Approximate values from a learned model:

1. non-crystalline 88.7Ga2O3·11.3WO3: ML-r²SCAN with HSE06's shift (remark: a learned potential made the glass; this method failed a lab check) refractive index at 633 nm 1.899
2. amorphous Cu94Te6 oxide: ML-r²SCAN with HSE06's shift (remark: a learned potential made the glass; this method failed a lab check) refractive index at 633 nm 2.165
3. non-crystalline 56.2Ta2O5-31.2TiO2-12.5SiO2 (mol%): ML-r²SCAN with HSE06's shift (remark: a learned potential made the glass; this method failed a lab check) refractive index at 633 nm 2.101
4. non-crystalline 60GeO2·40TiO2: ML-r²SCAN with HSE06's shift (remark: a learned potential made the glass; this method failed a lab check) refractive index at 633 nm 1.887
5. non-crystalline 39.9Al2O3-60.1TiO2 (mol%): ML-r²SCAN with HSE06's shift (remark: a learned potential made the glass; this method failed a lab check) refractive index at 633 nm 2.022
6. non-crystalline 58.2SiO2-25.5Ta2O5-16.3Y2O3 (mol%): ML-r²SCAN with HSE06's shift (remark: a learned potential made the glass; this method failed a lab check) refractive index at 633 nm 1.825
7. amorphous Zn57Al23Mg13Si7 oxide: ML-r²SCAN with HSE06's shift (remark: a learned potential made the glass; this method failed a lab check) refractive index at 633 nm 1.815
8. amorphous Sb67Zn31Sn2 oxide: ML-r²SCAN with HSE06's shift (remark: a learned potential made the glass; this method failed a lab check) refractive index at 633 nm 2.052
9. amorphous Al50Zr33Sc17 oxynitride with 50% N: ML-r²SCAN with HSE06's shift (remark: a learned potential made the glass; this method failed a lab check) refractive index at 633 nm 2.261
10. amorphous Al79Si13Ba8 oxynitride with 30% N: ML-r²SCAN with HSE06's shift (remark: a learned potential made the glass; this method failed a lab check) refractive index at 633 nm 1.794
11. non-crystalline 85.1SnO2-9.2Al2O3-5.7In2O3 (mol%): ML-r²SCAN with HSE06's shift (remark: a learned potential made the glass; this method failed a lab check) refractive index at 633 nm 2.030
12. non-crystalline 29.2Y2O3-54SiO2-16.8B2O3 (mol%): ML-r²SCAN with HSE06's shift (remark: a learned potential made the glass; this method failed a lab check) refractive index at 633 nm 1.717
13. non-crystalline Si0.63Al0.25Ba0.12O1.276N0.319: ML-r²SCAN with HSE06's shift (remark: a learned potential made the glass; this method failed a lab check) refractive index at 633 nm 1.655
14. amorphous Zn40Hf29Al18In13 oxide: ML-r²SCAN with HSE06's shift (remark: a learned potential made the glass; this method failed a lab check) refractive index at 633 nm 1.968
15. amorphous Hf49Si19Zr18Ti14 oxide: ML-r²SCAN with HSE06's shift (remark: a learned potential made the glass; this method failed a lab check) refractive index at 633 nm 2.030
16. amorphous Sn71Lu29 oxide: ML-r²SCAN with HSE06's shift (remark: a learned potential made the glass; this method failed a lab check) refractive index at 633 nm 2.037
17. non-crystalline 38.3Ta2O5-40.6SiO2-12Al2O3-9TiO2 (mol%): ML-r²SCAN with HSE06's shift (remark: a learned potential made the glass; this method failed a lab check) refractive index at 633 nm 1.857
18. amorphous Ta67Si33 oxynitride with 22% N: ML-r²SCAN with HSE06's shift (remark: a learned potential made the glass; this method failed a lab check) refractive index at 633 nm 2.081
19. non-crystalline 53SiO2·26TeO2·21ZrO2: ML-r²SCAN with HSE06's shift (remark: a learned potential made the glass; this method failed a lab check) refractive index at 633 nm 1.780
20. amorphous Hf47Mg32Fe21 oxide: ML-r²SCAN with HSE06's shift (remark: a learned potential made the glass; this method failed a lab check) refractive index at 633 nm 1.994
21. non-crystalline Hf0.44Sn0.37La0.19O1.433N0.315: ML-r²SCAN with HSE06's shift (remark: a learned potential made the glass; this method failed a lab check) refractive index at 633 nm 2.206
22. non-crystalline 61.3Y2O3·25.8GeO2·12.9SiO2: ML-r²SCAN with HSE06's shift (remark: a learned potential made the glass; this method failed a lab check) refractive index at 633 nm 1.926
23. non-crystalline 45BaO-40GeO2-15ZrO2 (mol%): ML-r²SCAN with HSE06's shift (remark: a learned potential made the glass; this method failed a lab check) refractive index at 633 nm 1.834
24. non-crystalline Si0.93Al0.07O0.236N1.153: ML-r²SCAN with HSE06's shift (remark: a learned potential made the glass; this method failed a lab check) refractive index at 633 nm 1.962
25. non-crystalline Ga43N57 (mass density 2.551 g cm⁻³): ML-r²SCAN with HSE06's shift (remark: a learned potential made the glass; this method failed a lab check) refractive index at 633 nm 2.285
26. amorphous Au84Ba16 oxide: ML-r²SCAN with HSE06's shift (remark: a learned potential made the glass; this method failed a lab check) refractive index at 633 nm 2.174
27. non-crystalline 72.6ZnO-18.9WO3-5.3Ta2O5-3.2ZrO2 (mol%): ML-r²SCAN with HSE06's shift (remark: a learned potential made the glass; this method failed a lab check) refractive index at 633 nm 2.023
28. non-crystalline 69.8SiO2-26TiO2-4.2Sc2O3 (mol%): ML-r²SCAN with HSE06's shift (remark: a learned potential made the glass; this method failed a lab check) refractive index at 633 nm 1.674
29. non-crystalline 82SnO2·18GeO2: ML-r²SCAN with HSE06's shift (remark: a learned potential made the glass; this method failed a lab check) refractive index at 633 nm 2.037
30. non-crystalline Ti0.86Al0.08B0.06O0.945N0.657: ML-r²SCAN with HSE06's shift (remark: a learned potential made the glass; this method failed a lab check) refractive index at 633 nm 2.67
31. amorphous Ta57Si20Nb15Bi8 oxide: ML-r²SCAN with HSE06's shift (remark: a learned potential made the glass; this method failed a lab check) refractive index at 633 nm 2.003
32. amorphous Si52B28Ti20 oxide: ML-r²SCAN with HSE06's shift (remark: a learned potential made the glass; this method failed a lab check) refractive index at 633 nm 1.603